At the ML-HSE level, CsGaHAs3O10 (C2) shows an electronic permittivity of 2.73. According to ML-r²SCAN, a Hf21Sc3Co7Au8N(121) slab (Pm) has a surface energy of 1.91 J/m². At the ML-HSE level, a (10-12) slab of bismuth ruthenium molybdenum oxide BiRuMoO6 (P-31c) (from the bulk band edges) shows an ionization energy of 5.93 eV. According to ML-r²SCAN+rVV10, RuAl(110) bonded to rock salt-type CaO(001) (remark: this method failed a lab check) has a work of separation of 1.05 J/m².